Surrogate-model predictions

With ML-estimated r2SCAN+rVV10, we obtain for the P6322 Ni3N(11-21)/P6222 NbSi2(0001) interface a work of separation of 4.21 J/m². With ML-estimated r2SCAN+rVV10, we obtain for the Fm-3m Co(111)/R-3m RbTmS2(10-11) interface (remark: this method failed a lab check: work of separation) a work of separation of 1.12 J/m².